Output of a DFT surrogate for known or invented materials

[ML-r2SCAN+rVV10 with HSE06 band edges] Fm-3m Al(111) on R-3m NaInSe2(10-14) (remark: this method failed a lab check): n-SBH = 0.09 eV
[ML-r2SCAN+rVV10 with HSE06 band edges] I-4 ZnGa2Se4(100) on Pm-3m KMgF3(100): valence band offset of the film with respect to the substrate = 1.98 eV
[ML-r²SCAN] W2SiAs (space group I4/mmm, No. 139): ΔH_f = 0.08 eV atom⁻¹
[ML-r²SCAN] Er2Pt2S5O20 (space group C2): effective mass of electrons = 9.3 m0
[ML-r2SCAN+rVV10 with HSE06 band edges] TiSe2/1L SnS2 contact (remark: this method failed a lab check): n-SBH = 0.51 eV
[ML-r²SCAN] CaTa2S6 (space group C2/m) (remark: without LO-TO splitting): maximum zone-center phonon frequency (no LO-TO splitting) = 383 1/cm
[ML-r2SCAN+rVV10] Li2Ca3I8 (space group I-4m2, No. 119): ΔH_f = -1.69 eV atom⁻¹
[ML-r²SCAN] Ca3Ti2Nb4SnRh6 (space group R3m, No. 160): plasma frequency = 1.94 eV
[ML-r²SCAN] Ca2AuIr6 (space group P-3m1, No. 164): ΔH_f = -0.28 eV atom⁻¹
[ML-r²SCAN] AgPaVO5 (space group C2, No. 5): effective mass of electrons = 6.2 m0
[ML-r²SCAN] Pd4Al5S (space group I4/mmm, No. 139): bulk modulus B_0 = 75 GPa
[ML-r2SCAN+rVV10] As3GeTe6 (2L) (remark: this method failed a lab check): separation energy per unit area = 0.347 J/m²
[ML-r2SCAN with HSE06's shift] amorphous As45Ge15Te21Se19 (remark: a learned potential made the glass; this method failed a lab check): estimated Tauc gap = 0.89 eV
[an ML model of the study of a defect (r2SCAN, against HSE06's band edges, with one trapped carrier's self-interaction removed)] YAl7N8 (space group Cm, No. 8), Zr substituting for Y (ZrY) (remark: further charges may be stable): energy of formation of the defect with the Fermi energy at the gap centre, in the growth limit that favours it = -0.81 eV
[ML-r2SCAN+rVV10] TmSm15O24 (space group Pm), (10-2) surface: surface energy per unit area = 1.18 J/m²
[ML-r²SCAN] (H3O)K(HSO4)2 (space group P21/c, No. 14), (211) surface plane: ionisation energy = 7.71 eV
[an ML model of an optimally tuned hybrid with spin-orbit coupling] MgMnSiGeAs4 (space group P1, No. 1): estimated bandgap = 1.54 eV
[ML-r2SCAN with HSE06's shift] a-Si–Ge–Al–O (15.9 at.% Si, 11.1 at.% Ge, 7.6 at.% Al and 65.4 at.% O) (remark: a learned potential made the glass; this method failed a lab check): estimated Tauc gap = 5.36 eV
[ML-r²SCAN] BaPtGeSn2 (space group Imm2, No. 44): plasma frequency = 4.11 eV
[ML-r²SCAN] Ti4GaZnN2 (space group P-6m2, No. 187): plasma frequency = 3.11 eV
[ML-HSE06+SOC] In0.6875Al0.3125As0.625P0.375/In0.3125Al0.6875Sb on InP(001) (remark: this method failed a lab check): valence band offset of the first layer with respect to the second layer = -0.99 eV
[ML-r²SCAN] amorphous SiO2–HfO2 dielectric stack incorporating a layer of Y–V–O with cation fractions of 75% Y and 25% V (remark: a learned potential made the glass; this method failed a lab check; the HfO2 is largely crystalline): V_t shift = -0.314 V
[ML-r2SCAN+rVV10 with HSE06 band edges] Pm-3m Cu3Au(100) on Fm-3m TbN(100) (remark: this method failed a lab check; 4f levels left out): n-SBH = -0.23 eV
[ML-r2SCAN+rVV10] CuCr2SbO6 (space group P1, No. 1): ΔH_f = -1.81 eV atom⁻¹